Approximate values from a learned model (not simulated directly):

| crystal | symmetry | system | functional | remark | IP [eV] |
|---|---|---|---|---|---|
| La2O2S | P-3m1, trigonal | (10-10) surface, from the bulk band edges | ML-DFT-HSE06 | - | 6.2 |
| CsIn3F10 | Pmma, orthorhombic | (101) surface, from the bulk band edges | ML-DFT-HSE06 | - | 10.3 |
| La5CoRe3O16 | P-1, triclinic | (011) surface, from the bulk band edges | ML-r²SCAN+U | - | 3.7 |
| Mg2Al3CuN3O15 | P312, trigonal | (2-1-11) surface, from the bulk band edges | ML-DFT-HSE06 | - | 8.6 |
| Hf2(CN2)N2 | P-3m1, trigonal | (01-11) surface, from the bulk band edges | ML-DFT-r2SCAN | - | 5.7 |
| ZnF2 | P212121, orthorhombic | (101) surface, from the bulk band edges | ML-DFT-r2SCAN | - | 8.9 |
| KCr3Se3 | P63/m | (11-20) surface, from the bulk band edges | ML-DFT-HSE06 | - | 4.9 |
| pyrochlore Dy2Tc2O7 | - | (111) surface, from the bulk band edges | ML-DFT-r2SCAN | 4f levels left out | 5.2 |
| Na3YBr6 | P21/c, monoclinic | (10-1) surface, from the bulk band edges | ML-r²SCAN+rVV10 | - | 7.5 |
| Mg2Si3O8 | C2/m | (110) surface, from the bulk band edges | ML-DFT-HSE06 | - | 8.7 |
| C18H15Br2Sb | Fdd2, orthorhombic | (110) surface, from the bulk band edges | ML-r²SCAN+rVV10 | - | 5.9 |
| ThSnO4 | I41/amd | (332) surface, from the bulk band edges | ML-DFT-r2SCAN | - | 7.0 |
| Y4Mg4CuP8Au3 | P3m1, trigonal | (11-20) surface, from the bulk band edges | ML-DFT-r2SCAN | - | 4.1 |
| Ca2Sb2O7 | C2/m, monoclinic | (021) surface, from the bulk band edges | ML-DFT-r2SCAN | - | 7.4 |
| Y4N2Se2S | C2/m, monoclinic | (001) surface, from the bulk band edges | ML-DFT-HSE06 | - | 6.3 |
| Al2Se3 | C2/m, monoclinic | (100) surface, from the bulk band edges | ML-DFT-r2SCAN | - | 5.8 |